Crystal	Space group	Functional	Bandgap pressure coefficient α_P [meV/GPa]
MgB₂C₂	Pnnm, No. 58	ML-DFT (r2SCAN)	-3
FeCr(AsO₄)₂	P2₁/m, No. 11	ML-r2SCAN+U	-3